Machine-learning estimates for known or invented materials

La3Th4P7 [R3]; ML-DFT (r2SCAN); bulk modulus K: 96 GPa
rhombohedral HgGaSbO [R3m]; ML-r2SCANh; formation energy per atom: -0.63 eV per atom
rhombohedral Ra3SO6 [R-3], (11-20) surface plane; ML-DFT (r2SCAN); ionization potential: 3.57 eV
Pr5UN6 [C2/m]; ML-r2SCAN, from the Fermi surface; average Drude plasma frequency: 3.21 eV
triclinic Zn2Fe2Nb2O9 [P-1]; ML-hybrid DFT (HSE06); predicted E_gap: 2.42 eV
hexagonal chromium diselenide [P63/mmc], (0001) surface plane; ML-r2SCAN+D4; workfunction: 5.68 eV
monoclinic SrI2·8H2O [P2/c], (010) surface plane; ML-DFT (r2SCAN); ionization potential: 6.07 eV
InAsSe3S [P1]; ML-r2SCAN+rVV10; hole effective mass: 0.91 m_0
SrMgAsF [P4/nmm]; ML-hybrid DFT (HSE06); formation energy per atom: -2.21 eV per atom
tetragonal LiCuSiS3 [P42/mnm], neutral Si-site vacancy, μ_Si at the Si-rich limit; ML-r2SCAN+rVV10; defect formation energy: 3.72 eV
KSn4(AsO4)3 [P63]; ML-r2SCAN+rVV10; shear modulus: 15.0 GPa
monoclinic K9In12Cu2AuSe24 [P21]; ML-r2SCAN+rVV10; bulk modulus K: 26.5 GPa